Estimates, from a fitted model

We note that Na0.12Ti0.88O2 has an ML-estimated bandgap of 2.96 eV. P4H6C3I6 has an ML-estimated volume per atom of 24.8 Å³/atom.